Properties predicted by machine learning (not first-principles results).

| Formula | Space group | System | Functional | Remark | Result |
|---|---|---|---|---|---|
| a-FeHfB (atomic ratio Fe:Hf:B = 56:5:39) | - | - | ML-r2SCAN | a learned potential made the glass | volumetric mass density 7.68 g/cc |
| Sb2O3 (210) surface | Pnma | from the bulk band edges | ML-r2SCAN+U | - | ionization potential (IP) 5.70 eV |